Estimates, from a fitted model

Columns: ML-estimated static relative permittivity; ML-estimated thermal conductivity [W/(m K)]; ML-estimated formation energy [eV/atom]; ML-estimated ε_∞; ML-estimated mean atomic volume [Å³ per atom]
BaSi2(LuO4)2 10.9, 2.25, -3.58, 3.20, 13.42
Ba2Cu(ClO)2 9.5, 2.55, -2.42, 4.36, 20.1
BeGaSiO4(OH) 7.0, 6.1, -2.56, 2.83, 9.18
KEu3AgS4 12.5, 1.28, -1.88, 5.7, 25.8
CsRbO 10.4, 1.03, -1.21, 3.66, 28.8
KDySc2TiO7 26.7, 2.11, -3.52, 4.09, 12.72
Cr0.05Cu0.95F2 [P21/c] 5.5, 3.11, -1.92, 2.63, 11.65
ScTiTaO6 39.5, 4.79, -3.39, 5.0, 11.47
B6CaO10 6.6, 5.2, -2.84, 2.60, 9.55
barium holmium niobate (Ba2HoNbO6) 39.4, 3.00, -3.43, 4.47, 14.98
Ca3SmNb3O12 27.8, 1.25, -3.29, 4.32, 12.88
Zr3Si2(PbO3)5 62, 1.47, -2.55, 4.72, 14.49
GdPrO3 [Pnma] 26.0, 2.14, -3.76, 4.42, 15.09
Li1.76Ag0.24MoO4 7.5, 1.76, -2.12, 3.30, 13.01
RbBiTe2O8 19.2, 1.66, -1.32, 4.27, 14.72
Sr9Mg4GeO15 12.6, 2.07, -3.00, 3.36, 14.49
Zr0.33Ti0.67PbO3 256, 1.63, -2.58, 5.8, 13.34
Ag0.05B5.65F 6.8, 38.1, -0.75, 5.4, 7.93